β-Al₀.₇₅In₀.₅Ga₀.₇₅O₃/β-In₀.₂₅Al₀.₇₅GaO₃ heterojunction (substrate: β-In₂O₃(001)) by an ML model of a dielectric-dependent hybrid + spin-orbit coupling (remark: this method failed a lab check) -> CBO (β-Al₀.₇₅In₀.₂₅GaO₃ relative to β-Al₀.₇₅In₀.₅Ga₀.₇₅O₃) 0.18 eV